Values estimated by a neural network for possibly hypothetical materials:

compound & space group & method & hole polaron mass [m_e] \\
\hline
Mg₉Te₂SO₆ & #38 & ML-r²SCAN+rVV10 and r²SCAN & 1.90 \\